1. Mg2SnP3 (P-3): ML-r2SCAN shear modulus 25.4 GPa
2. YAgMgCl₆ (P4₂nm): ML-r2SCAN mh 2.55 m₀
3. BiIn₂AlSe₆ (P1̄): ML-r²SCAN+rVV10 mh 1.34 m₀
4. tungsten sulfoselenide (P6̄m2), Be replacing Se, in the growth environment that most promotes this defect: ML-r²SCAN+rVV10 with HSE06 band edges (remark: further charges may be stable) defect formation energy E^f for a mid-gap Fermi level 2.51 eV
5. RbNdMo₂Se₈ (P1̄), Mo on the Nd site: ML-r²SCAN with HSE06 band edges (remark: further charges may be stable; 4f levels left out) (−1/0) defect level above the top of the valence band 1.21 eV
6. tetragonal diiron boride (001)/tetragonal copper aluminum disulfide (110), coincidence cell 2: ML-r²SCAN+rVV10 with HSE06 band edges (remark: this method failed a lab check) barrier height ΦBn 1.36 eV
7. amorphous Hf₀.₃₆Al₀.₃₄Y₀.₁₅Ba₀.₁₅O₁.₆₀₅: ML-r²SCAN+rVV10 (remark: a learned potential made the glass) elastic modulus 107 GPa
8. trirutile iron(II) tantalate(001) slab, from the bulk band edges: ML-r²SCAN+U IP 5.41 eV
9. HgZn₂Se₃ (P4₂/mnm): ML-r²SCAN+rVV10 (remark: without LO-TO splitting) highest Γ-point phonon frequency 231 cm^-1
10. cubic ruthenium tetroxide, O diffusion via vacancies, ion charge: 3, path: the easiest: ML-HSE06 on a learned potential's paths diffusion energy barrier 0.72 eV
11. amorphous SiAlBOxNy (Si:Al:B = 62:24:14, O:N = 86:14): ML-r²SCAN+rVV10 (remark: a learned potential made the glass) elastic modulus 88 GPa
12. LuPF6 (R-3), (11-20) surface: ML-r2SCAN surface formation energy 0.11 J/m²
13. amorphous Co70Zr8Hf14Fe8: ML-r2SCAN (remark: a learned potential made the glass) energy of formation ΔEf -0.06 eV/atom
14. Fm-3m TiN(100) on P63/mmc AuSn(10-10): ML-r²SCAN+rVV10 (remark: this method failed a lab check) separation work 0.97 J/m²
15. CsCl-type TbMg(100)/orthorhombic Ba₂PdF₆(111), coincidence cell 2: ML-r²SCAN+rVV10 with HSE06 band edges (remark: this method failed a lab check; 4f levels left out) barrier height ΦBn 0.97 eV
16. film of crystalline Zr₃HfC₄ on amorphous hafnium silicate, with 7 interfacial O atoms per nm²: ML-r2SCAN (remark: a learned potential made the glass) work per unit area to separate the interface without relaxation 1.37 J/m²